Estimates, from a fitted model

Table. ML-estimated energy gap [electron volts].
AlSb0.9Bi0.1 is 1.39
Rb₀.₀₈K₀.₉₂CeGeSe₄ is 2.04
Y₃AlS₆ is 3.09
Na2Sn2(BrCl)3 is 3.18
Ba₂ScInTe₅ (space group Cmc2₁) is 1.23
KGdHgSe₃ (space group Cmcm) is 2.39
Tl0.6Rb1.4ReCl6 is 1.99
Sr6Rb3BrO10 is 3.33
Ag₃WClO₄ is 2.81
Rb₄Li₅Ti₂AlO₁₀ is 4.68
LaTlO2 is 2.85
Hf₀.₇₅Ti₀.₂₅Se₂ is 0.50
Sr0.94Y0.06O (space group Fm-3m) is 5.63
Sm₃Al₂V₆Bi₃O₂₇ is 2.65
Ag₂Ge(BiO₃)₂ is 2.50
Dy2MnCuO6 is 1.41
Zr₀.₃₁Ti₀.₆₉PbO₃ is 3.76
TmCoAs2OF13 is 4.54
BaI₀.₁Br₁.₉O₆ is 5.01
Ga₁.₉Cu₀.₁S₂.₉₅ is 2.63
NbP₂Se₆ is 1.35
K₆Rb₈Se₁₄Sn₃Te is 2.00
LiCaAs is 1.79
Mg₂PdO₄ is 2.08
Ta0.5Si0.5N0.1O1.9 is 3.69
Ca2Sb2Te3O2 is 0.99
Te₀.₅₉PdS₁.₄₁ is 0.83
Mg2Ta0.92Nb0.08N3 is 2.57
Ge0.2Sn0.8O2 is 3.82
SnH₅CI₁.₂₅Br₁.₇₅N₂ is 1.99
Nb₂PtS₄Se₂ is 0.78
Rb₆BaS₄ is 3.02